Surrogate-model predictions

compound & space group & case & method & remark & transition level above valence band (+2/0) [eV] \\
\hline
β-Ga$_{2}$O$_{3}$ & C2/m, monoclinic & C-Te pair (C$_\text{O}$–Te$_\text{O}$) & estimated HSE06 hybrid DFT & shallow levels aren't counted & 2.23 \\